Machine-learning estimates, not calculations

Pm-3m ScAl3(111) on Fm-3m ThSe(100); estimated r2SCAN+rVV10; ideal work of separation: 1.5 J/m^2
HfGeTe4(010) covered by Pt3Ge(112); estimated r2SCAN+rVV10 (remark: this method failed a lab check: work of separation); ideal work of separation: 0.9 J/m^2
LaCuO2(11-20) covered by PdSi(101); estimated r2SCAN+rVV10 (remark: this method failed a lab check: work of separation); ideal work of separation: 1 J/m^2
MgI2(0001) covered by YPd3(111); estimated r2SCAN+rVV10 (remark: this method failed a lab check: work of separation); ideal work of separation: 0.5 J/m^2